Estimated by a model fitted to DFT

## wurtzite GaN, complex of Se in place of one N atom and an extra, interstitial Fe atom
surrogate HSE06 results
remark: shallow levels aren't counted
thermodynamic charge transition level (+3/+2) from the valence band: 0.39 eV

## α-Al2O3 (space group R-3c), Hf on Al's site next to interstitial Cu
ML-predicted HSE06 results
remark: shallow levels aren't counted
0/-1 ionization level above the VBM: 7.28 eV

## crystalline InGaZnO4, with Ga and Zn ordered in rows, Nb on Zn's site next to Re on Zn's site
ML-HSE06 results
remark: shallow levels aren't counted
ε(+2/+1) above the valence band maximum: 2.9 eV

## zinc-blende SiC, Bi_Si-V_C pair
ML-predicted HSE06 results
remark: shallow levels aren't counted
thermodynamic charge transition level (+3/+2) from the valence band: 0.75 eV

## alpha-quartz SiO2, nearest-neighbor pair of a Li_Si substitution and substitutional hafnium on the silicon sublattice
ML-HSE06 results
remark: shallow levels aren't counted
thermodynamic +1/0 level above the valence band: 1.57 eV

## diamond cubic Si (space group Fd-3m), Li_i-Mn_i complex
ML-predicted HSE06 results
remark: shallow levels aren't counted
transition level above valence band (+2/+1): 0.62 eV

## zinc-blende CdTe (space group F-43m), Si at a Cd site paired with a missing Te atom
ML-HSE06 results
remark: shallow levels aren't counted
transition level above valence band (+2/0): 1.14 eV

## monoclinic HfO2, S at a site normally held by O in the first coordination shell of a single Mo atom replacing Hf
ML-predicted HSE06 results
remark: shallow levels aren't counted
E(-2/-3) − E_VBM: 5.37 eV

## monoclinic ZrO2 (space group P21/c), C atom at an interstitial site beside a vacant Zr site
ML-estimated HSE06 results
remark: shallow levels aren't counted
-2/-3 level, VBM-referenced: 4.12 eV

## HfSiO4 (space group I41/amd), In_Si-Cl_i complex
ML-estimated HSE06 results
remark: shallow levels aren't counted
transition level above valence band (0/-1): 3.73 eV

## β-Si3N4, Ba atom occupying a Si site next to C in place of one N atom
ML-HSE06 results
remark: shallow levels aren't counted
transition level above valence band (-1/-2): 3.64 eV

## ceria (CeO2), 1NN complex of a single Cr interstitial with substitutional Sn on the Ce site
ML-HSE06 results
remark: shallow levels aren't counted
ε(+1/0) above the valence band maximum: 2.89 eV

## orthorhombic Si2N2O, Te_O-V_Si pair
ML-HSE06 results
remark: shallow levels aren't counted
+2/+1 level, VBM-referenced: 0.91 eV

## wurtzite AlN, nearest-neighbour configuration of the O_N substitutional defect and the O_N substitutional defect
surrogate HSE06 results
remark: shallow levels aren't counted
energy of the +2/0 transition above the valence band top: 4.26 eV

## hexagonal La2O3 (space group P-3m1), one H atom in an interstitial position in the first coordination shell of W on the La sublattice
surrogate HSE06 results
remark: shallow levels aren't counted
position of the +1/0 level above the VBM: 3.47 eV

## β-Ga2O3, Ba-on-Ga substitution directly beside F on the O sublattice
surrogate HSE06 results
remark: shallow levels aren't counted
position of the +2/+1 level above the VBM: 0.62 eV

## c-BN, F on N's site next to F on N's site
ML-predicted HSE06 results
remark: shallow levels aren't counted
transition level for +1/0 relative to the VBM: 3.68 eV

## wurtzite ZnO, empty O lattice site adjacent to a single K interstitial
ML-HSE06 results
remark: shallow levels aren't counted
ε(+3/+1) above the valence band maximum: 1.13 eV

## Ge-I, interstitial Fe next to interstitial O
surrogate HSE06 results
remark: shallow levels aren't counted
+1/0 level relative to the VBM: 0.49 eV

## ZB InP, Ta_In-H_i pair
ML-predicted HSE06 results
remark: shallow levels aren't counted
transition level above valence band (+3/+1): 0.41 eV

## bixbyite Sc2O3, interstitial Li next to interstitial N
estimated HSE06 results
remark: shallow levels aren't counted
transition level above valence band (-1/-2): 4.09 eV

## CuAu-I ordered InGaAs2, one Mo atom in place of a host Ga atom adjacent to one Ni atom in an interstitial position, an ordered alloy
surrogate HSE06 results
remark: shallow levels aren't counted
energy of the +1/0 transition above the valence band top: 0.41 eV

## rutile SnO2 (space group P42/mnm), Ge_Sn-Ni_i complex
surrogate HSE06 results
remark: shallow levels aren't counted
transition level above valence band (+1/0): 2.51 eV

## zinc-blende ZnS, Ti on the Zn site beside Ga in place of one Zn atom
ML-predicted HSE06 results
remark: shallow levels aren't counted
+1/0 level relative to the VBM: 2.98 eV

## rhombohedral LaAlO3, complex of a silicon atom occupying an oxygen site and a Zn_La substitution
surrogate HSE06 results
remark: shallow levels aren't counted
transition level above valence band (+5/+3): 1.94 eV

## bixbyite Y2O3, V_O-Cl_i complex
ML-predicted HSE06 results
remark: shallow levels aren't counted
energy of the +2/+1 transition above the valence band top: 1.46 eV

## MgO (space group Fm-3m), nearest-neighbor pair of substitutional Nb on the Mg sublattice and Ag at a Mg site
ML-HSE06 results
remark: shallow levels aren't counted
transition level for +2/+1 relative to the VBM: 2.98 eV

## HfZrO4 (space group Pc), substitutional Ti on the Zr sublattice beside substitutional Re on the Hf sublattice, an ordered alloy
ML-predicted HSE06 results
remark: shallow levels aren't counted
transition level above valence band (0/-1): 3.84 eV

## zircon (ZrSiO4), Ge_Zr-W_Si pair
ML-estimated HSE06 results
remark: shallow levels aren't counted
ε(-3/-4) above the valence band maximum: 6.43 eV

## quartz-type GeO2, interstitial Li next to interstitial Mn
ML-predicted HSE06 results
remark: shallow levels aren't counted
transition level above valence band (+1/0): 4.04 eV

## SiGe, ordered as zinc blende (the real alloy is random), interstitial C next to interstitial F
ML-estimated HSE06 results
remark: shallow levels aren't counted
ε(0/-1) above the valence band maximum: 0.5 eV

## zinc-blende ZnSe (space group F-43m), first-neighbour pair formed by the K interstitial and a single C interstitial
surrogate HSE06 results
remark: shallow levels aren't counted
+2/+1 ionization level above the VBM: 0.26 eV